Surrogate-model predictions.

When lutetium pyrosilicate (Lu2Si2O7) (space group Fd-3m) is calculated with ML-DFT-r2SCAN, the static dielectric constant is 17.8.
We ran ML-r2SCAN and r2SCAN+rVV10 on K3OBr (space group Pm-3m) and found that its static dielectric constant is 10.7.
When CaTl2S2 (space group R-3m) is calculated with ML-DFT-r2SCAN, the static dielectric constant is 19.0.
We ran ML-r2SCAN and r2SCAN+rVV10 on C5H2AgN5 (space group Pna2_1) and found that its static dielectric constant is 4.79.
When cesium nonachlorodibismuthate (Cs3Bi2Cl9) (space group P-3m1) is calculated with ML-r2SCAN and r2SCAN+rVV10, the static dielectric constant is 8.8.
We ran ML-DFT-HSE06 on zinc orthotitanate (Zn2TiO4) (space group Pnma) and found that its static dielectric constant is 7.4.
We ran ML-DFT-r2SCAN on RbH3PO3F (space group P21/c) and found that its static dielectric constant is 5.03.
When BaNi4O5 (space group C2/m) is calculated with ML-PBE0, the static dielectric constant is 14.7.
We ran ML-r2SCAN and r2SCAN+rVV10 on AlNaGeTe4 (space group I-4) and found that its static dielectric constant is 10.6.
We ran ML-r2SCAN and HSE06 on ZnMg3O4 (space group Cm) and found that its static dielectric constant is 6.38.
When TeCo2V2O8 (space group C2/m) is calculated with ML-r2SCAN+U and HSE06, the static dielectric constant is 11.4.
When PaO2F (space group C2/c) is calculated with ML-r2SCAN+U and PBEsol+U, the static dielectric constant is 20.5.